Estimates, from a fitted model

For comparison, YNaK$_2$Cl$_6$ has an ML-estimated band gap of 6.67 electronvolts.